Rough figures, taken from calculations and perturbed at random

Within approximate HSE06 hybrid DFT, C on the Si site paired with a substitutional F impurity at the C site (C(Si)–F(C)) in 4H-silicon carbide is found to have an E_b (energy released on pairing) for C(Si)^{×} + F(C)′ + 2 e⁻ → (C(Si)-F(C))′′′ of 2.2 eV.

Within approximate HSE06 hybrid DFT, a substitutional Ca impurity at the Zr site paired with a substitutional Sr impurity at the Zr site (Ca(Zr)–Sr(Zr)) in monoclinic zirconia (P21/c) (remark: the host may rearrange around Ca_Zr–Sr_Zr(0); the host may rearrange around Ca_Zr(0); the host may rearrange around Sr_Zr(0)) is found to have an E_b (energy released on pairing) for neutral defects of 1.57 eV.

Within approximate HSE06 hybrid DFT, a substitutional Zn impurity at the Al site paired with the H interstitial (Zn(Al)–H(i)) in α-alumina is found to have an E_b (energy released on pairing) for Fermi energy at mid-gap of 0.79 eV.

Within approximate HSE06 hybrid DFT, the Si vacancy paired with the F interstitial (V(Si)–F(i)) in zinc-blende SiGe (F-43m) (ordered alloy) (remark: v_Si–F_i(0) can rearrange into a lower defect; F_i can rearrange into a lower defect) is found to have an E_b (energy released on pairing) for Fermi energy at mid-gap of 1.65 eV.

Within approximate HSE06 hybrid DFT, a substitutional Al impurity at the Hf site paired with the Cu interstitial (Al(Hf)–Cu(i)) in monoclinic hafnium oxide (P21/c) is found to have an E_b (energy released on pairing) for Al(Hf)^{×} + Cu(i)^{•••} → (Al(Hf)-Cu(i))^{•••} of 1.17 eV.

Within approximate HSE06 hybrid DFT, a substitutional Ge impurity paired with a substitutional Sn impurity (Ge(C)–Sn(C)) in cubic diamond (carbon) (remark: Ge_C–Sn_C(0) may not be converged) is found to have an E_b (energy released on pairing) for Ge(C)^{×} + Sn(C)^{×} → (Ge(C)-Sn(C))^{×} of -3.47 eV.

A substitutional S impurity at the N site paired with the Al vacancy (S(N)–V(Al)) in wurtzite aluminum nitride (P63mc) was studied in approximate HSE06 hybrid DFT (remark: S_N–v_Al can rearrange into a lower defect; v_Al can rearrange into a lower defect), where its E_b (energy released on pairing) for S(N)^{•} + V(Al)′ → (S(N)-V(Al))^{×} equals 2.76 eV.

Within approximate HSE06 hybrid DFT, the O self-interstitial paired with the O self-interstitial (O(i)–O(i)) in low quartz (silica) is found to have an E_b (energy released on pairing) for O(i)^{×} + O(i)^{•} → (O(i)-O(i))^{•} of 2.04 eV.